# Learned estimates of DFT results for real and hypothetical materials (not first-principles results)

We ran ML-hybrid DFT (HSE06) on the (001) surface of monoclinic TlPaB2O6 [C2/c, no. 15] (from the bulk band edges) and found that its valence band maximum below the vacuum level is 6.88 eV.

We ran ML-DFT (r2SCAN) on the (010) surface of monoclinic RuGdNd2O6 [P2_1/c, no. 14] (from the bulk band edges) (remark: 4f levels left out) and found that its valence band maximum below the vacuum level is 4.09 eV.